Machine-learning estimates, not calculations

ML-estimated HSE06 predicts that $\mathrm{V_{Mg}}$-mediated $\mathrm{Re_{Mg}}$ diffusion in MgO (+3 charge state) has a migration barrier of 3.52 eV.
estimated HSE06 gives the ($\mathrm{Nb_{Si}}$ + $\mathrm{Lu_{Si}}$) complex in 4H-SiC (space group P6$_3$mc) a binding energy (positive if they attract) (Fermi level at the valence band's top) of 0.17 eV.
ML-HSE06 gives Sb on Ga's site next to a vacancy of As in zinc-blende GaAs (space group F-43m) a binding energy (positive if they attract) (Sb_Ga(+2) + v_As(-1) + e⁻ → Sb_Ga–v_As(0)) of 1.84 eV.
ML-predicted HSE06 predicts that interstitial F next to interstitial Mn in monoclinic HfO2 (space group P21/c) (remark: shallow levels aren't counted) has a transition level above valence band (+2/+1) of 2.19 eV.
estimated HSE06 gives the ($\mathrm{Si_{i}}$ + $\mathrm{O_{i}}$) complex in β-Si$_3$N$_4$ a binding energy (positive if they attract) (O_i(0) + Si_i(+2) → O_i–Si_i(+2)) of 1.84 eV.
ML-estimated HSE06 gives Cu on Zr's site next to Nb on Zr's site in monoclinic ZrO2 (space group P21/c) a binding energy (positive if they attract) (Cu_Zr(-1) + Nb_Zr(+1) → Cu_Zr–Nb_Zr(0)) of 0.45 eV.
surrogate HSE06 predicts that C on O's site next to interstitial Cr in HfZrO4 (space group Pc) (an ordered alloy) (remark: shallow levels aren't counted) has a transition level below conduction band (-3/-4) of 0.02 eV.
estimated HSE06 gives the ($\mathrm{Li_{In}}$ + $\mathrm{Al_{In}}$) complex in bixbyite In$_2$O$_3$ (space group Ia$\bar{3}$) (remark: shallow levels aren't counted) a transition level below conduction band (+2/+1) of 2.21 eV.